# Machine-learning estimates for known or invented materials (not simulated directly)

| Crystal | Space group | Case | Method | Remark | Result |
|---|---|---|---|---|---|
| Fm$\bar{3}$m PbF$_{2}$(110) with a P6$_{3}$/mmc GaSe(0001) overlayer | - | - | ML-r²SCAN+rVV10 with HSE06 band edges | - | hole barrier from GaSe into PbF$_{2}$ 1.68 eV |
| AlP | P63mc | Mn on Al's site | ML-HSE06 | further charges may be stable | (−/0) charge transition level above the VBM 0.60 eV |
| P6$_{3}$mc AlN(11$\bar{2}$0) with a C2/c NdB$_{3}$O$_{6}$(10$\bar{1}$) overlayer | - | - | ML-r²SCAN+rVV10 | this method failed a lab check | work of separation per unit area 1.12 J/m² |
| AgCd$_{2}$InSe$_{4}$ | I$\bar{4}$2m, tetragonal | Fe$_{\mathrm{Cd}}$ defect | ML-r²SCAN+rVV10 with HSE06 band edges | further charges may be stable | (0/+) charge transition level above the VBM 0.49 eV |
| PtGe on InGaP2(001) | - | - | ML-r2SCAN | - | energy per unit interface area 0.66 J/m² |
| a-Si$_{0.8}$La$_{0.2}$O$_{1.5}$N$_{0.27}$ | - | - | ML-r2SCAN | a learned potential made the glass | ΔE$_{f}$ -2.75 eV atom⁻¹ |
| Nb$_{3}$TaSe$_{8}$ homobilayer | - | - | ML-r²SCAN+rVV10 | this method failed a lab check | separation energy per unit area 0.365 J/m² |
| a-HfO$_{2}$-Nb$_{2}$O$_{5}$-La$_{2}$O$_{3}$-Al$_{2}$O$_{3}$ (molar ratio 54:24.1:15.3:6.6) | - | - | ML-r²SCAN+rVV10 | a learned potential made the glass | mass per unit volume 6.56 g/cm3 |
| a-Se$_{37}$Te$_{33}$As$_{27}$Si$_{3}$ | - | - | ML-r²SCAN+D3 | a learned potential made the glass | ΔE$_{f}$ 0.02 eV atom⁻¹ |
| CuInSeS | I212121 | - | ML-r²SCAN+rVV10 | - | mean linear CTE at 300 K 8.3 ppm/°C |
| Fm$\bar{3}$m TaC(100) with a F$\bar{4}$3m BeS(110) overlayer, lattice match 2 | - | - | ML-r²SCAN+rVV10 | this method failed a lab check | work of separation per unit area 0.71 J/m² |
| Zr$_{0.7}$Al$_{0.3}$O$_{1.85}$/GaAs interface | - | - | ML-r²SCAN with hybrid band edges | a learned potential made the glass; this method failed a lab check | electron tunneling barrier 1.77 eV |
| a-SiO$_{2}$-MgO-TiO$_{2}$ (molar ratio 87:8:5) | - | - | ML-r2SCAN | a learned potential made the glass | ΔE$_{f}$ -2.92 eV atom⁻¹ |
| zircon-structured ScPO$_{4}$(100) with a TiAl(101) overlayer | - | - | ML-r²SCAN+rVV10 | this method failed a lab check | interface separation energy 0.92 J/m² |
| Ibam Ba$_{2}$ZnAs$_{2}$(010) with a P6$_{3}$/mmc InSe(0001) overlayer | - | - | ML-r²SCAN+rVV10 with HSE06 band edges | - | hole barrier from InSe into Ba$_{2}$ZnAs$_{2}$ -1.30 eV |
| CaZnNiSnO$_{6}$ | P1, triclinic | - | ML-r²SCAN+U | - | G 62 GPa |
| interface of KNbO$_{3}$ with LaAl$_{x}$In$_{1-x}$O$_{3}$ (x = 0.25), strained to KTa$_{0.5}$Sb$_{0.5}$O$_{3}$ (001) | - | - | an ML model of a dielectric-dependent hybrid + spin-orbit coupling | this method failed a lab check | electron barrier from KNbO$_{3}$ into LaAl$_{0.25}$In$_{0.75}$O$_{3}$ 2.51 eV |
| Tl$_{3}$Ru–ZrO$_{2}$ interface | - | - | ML-r2SCAN | a learned potential made the glass | work of separation with slabs frozen at the interface geometry 0.31 J/m² |
| MnV$_{4}$Cu$_{3}$S$_{10}$(01$\bar{1}$2) surface | R3, rhombohedral | - | ML-r2SCAN | - | vacuum work function 5.52 eV |
| CdBeTe2 | I-42d | (110) surface | ML-r²SCAN+rVV10 | - | ionisation energy 5.58 eV |
| La$_{2}$WO | P4/nmm, tetragonal | - | ML-r2SCAN | - | electron-phonon resistivity at 300 K 40.7 μΩ·cm |
| MnO homobilayer | - | - | ML-r²SCAN+rVV10 | this method failed a lab check | separation energy per unit area 0.434 J/m² |
| Ac$_{8}$H$_{16}$CoIn$_{12}$($\bar{2}$ 1 1) surface | P$\bar{1}$, triclinic | - | ML-r²SCAN+U+rVV10 | - | surface energy γ 0.84 J/m² |
| V$_{3}$Au$_{2}$ | I4/mmm, tetragonal | - | ML-LDA | - | compression modulus 207 GPa |
| Ni$_{3}$Pt | Pm$\bar{3}$m, cubic | one platinum and one nickel atom with their lattice sites swapped, charge: 0 | ML-r2SCAN | - | formation energy of a close antisite pair 0.33 eV |
| AlGaAs$_{2}$(110) with a ZrCu$_{5}$ overlayer | - | - | ML-r²SCAN with HSE06 band edges | this method failed a lab check | n-type barrier height 0.76 eV |
| amorphous Al$_{66}$B$_{23}$Co$_{11}$ alloy | - | - | ML-r2SCAN | a learned potential made the glass; the modulus is about 15% above a fully relaxed glass's | modulus of elasticity in tension 131 GPa |
| Rh$_{3}$Tl(1 1 0) surface | I4/mmm, tetragonal | - | ML-r2SCAN | - | surface energy γ 1.46 J/m² |
| KN$_{5}$ | Cmcm, orthorhombic | - | ML-r²SCAN+rVV10 | - | compression modulus 19.4 GPa |
| crystalline HfZr–Al$_{2}$O$_{3}$ interface | - | - | ML-r2SCAN | a learned potential made the glass | work of separation with slabs frozen at the interface geometry 4.02 J/m² |
| CuZn$_{2}$GaS$_{4}$(1 0 2) surface | P$\bar{1}$, triclinic | - | ML-r2SCAN | - | surface energy γ 0.51 J/m² |
| rhombohedral perovskite-structured LaAlO$_{3}$(10$\bar{1}$4) with a Hf(0001) overlayer | - | - | ML-r²SCAN+rVV10 with HSE06 band edges | - | n-type barrier height 0.92 eV |